## (La₂O₃)₀.₄₁₈(ZrO₂)₀.₃₈₃(TiO₂)₀.₁₉₉ glass
ML-r2SCAN+rVV10 results
remark: a learned potential made the glass
formation energy per atom (E_form): -3.69 eV/atom

## amorphous Si74Ba21La5 oxide
ML-r2SCAN+rVV10 results
remark: a learned potential made the glass
formation energy per atom (E_form): -3.12 eV/atom

## H₄N₉₆ glass (mass density 3.050 g cm⁻³)
ML-r2SCAN+rVV10 results
remark: a learned potential made the glass
formation energy per atom (E_form): 0.12 eV/atom

## amorphous La64Co29Si7 oxide
ML-r2SCAN+rVV10 results
remark: a learned potential made the glass
formation energy per atom (E_form): -3.22 eV/atom

## amorphous As36Ge18Te46
ML-r2SCAN+rVV10 results
remark: a learned potential made the glass
formation energy per atom (E_form): 0.09 eV/atom

## amorphous Si69N23C8 at 2.445 g/cm³
ML-r2SCAN+rVV10 results
remark: a learned potential made the glass
formation energy per atom (E_form): -0.18 eV/atom

## non-crystalline Ni₈₇B₁₃ (at.%)
ML-DFT-r2SCAN results
remark: a learned potential made the glass
formation energy per atom (E_form): 0.04 eV/atom

## non-crystalline Co₈₂Fe₉Ta₉ (at.%)
ML-DFT-r2SCAN results
remark: a learned potential made the glass
formation energy per atom (E_form): 0.08 eV/atom

## (In₂O₃)₀.₂₅₃(SnO₂)₀.₄₁₁(Al₂O₃)₀.₁₁₆(MgO)₀.₂₁₉ glass
ML-r2SCAN+rVV10 results
remark: a learned potential made the glass
formation energy per atom (E_form): -2.15 eV/atom

## In₂O₃–ZnO–Ga₂O₃ glass (56.1 mol% In₂O₃, 37.4 mol% ZnO, 6.5 mol% Ga₂O₃)
ML-r2SCAN+rVV10 results
remark: a learned potential made the glass
formation energy per atom (E_form): -1.75 eV/atom

## Hf₀.₄₈Lu₀.₃₇Si₀.₁₅O₁.₄₈N₀.₂₂ glass
ML-r2SCAN+rVV10 results
remark: a learned potential made the glass
formation energy per atom (E_form): -3.35 eV/atom

## (ZrO₂)₀.₃₅₄(SiO₂)₀.₂₇₆(TiO₂)₀.₂₆₅(La₂O₃)₀.₁₀₅ glass
ML-r2SCAN+rVV10 results
remark: a learned potential made the glass
formation energy per atom (E_form): -3.44 eV/atom

## amorphous B75Te25 oxynitride with 54% N
ML-r2SCAN+rVV10 results
remark: a learned potential made the glass
formation energy per atom (E_form): -1.35 eV/atom

## amorphous Si79Y21 oxide
ML-r2SCAN+rVV10 results
remark: a learned potential made the glass
formation energy per atom (E_form): -3.14 eV/atom

## (In₂O₃)₀.₃₀₇(ZnO)₀.₃₇₉(SiO₂)₀.₃₁₄ glass
ML-r2SCAN+rVV10 results
remark: a learned potential made the glass
formation energy per atom (E_form): -2.07 eV/atom

## Zn₃₈As₂₉Sb₇Se₂₆ glass (at.%)
ML-r2SCAN+rVV10 results
remark: a learned potential made the glass
formation energy per atom (E_form): -0.35 eV/atom

## In₂₈Ge₈Te₃₉S₂₅ glass (at.%)
ML-r2SCAN+rVV10 results
remark: a learned potential made the glass
formation energy per atom (E_form): -0.31 eV/atom

## Ge₁₁Sb₁₄Te₉Se₆₆ glass (at.%)
ML-r2SCAN+rVV10 results
remark: a learned potential made the glass
formation energy per atom (E_form): -0.10 eV/atom

## La₂As₂₀P₇₈ glass (at.%)
ML-r2SCAN+rVV10 results
remark: a learned potential made the glass
formation energy per atom (E_form): 0.03 eV/atom

## amorphous Sr46In23Sn19W12 oxide
ML-r2SCAN+rVV10 results
remark: a learned potential made the glass
formation energy per atom (E_form): -2.43 eV/atom

## amorphous Al66Cu23Zn11 oxide
ML-r2SCAN+rVV10 results
remark: a learned potential made the glass
formation energy per atom (E_form): -2.70 eV/atom

## amorphous Al51Si44Mg5 oxide
ML-r2SCAN+rVV10 results
remark: a learned potential made the glass
formation energy per atom (E_form): -3.06 eV/atom

## In₅Sb₆Te₈₉ glass (at.%)
ML-r2SCAN+rVV10 results
remark: a learned potential made the glass
formation energy per atom (E_form): 0.06 eV/atom

## non-crystalline Fe₅₀Co₂₅Al₁₄C₁₁ (at.%)
ML-DFT-r2SCAN results
remark: a learned potential made the glass
formation energy per atom (E_form): 0.07 eV/atom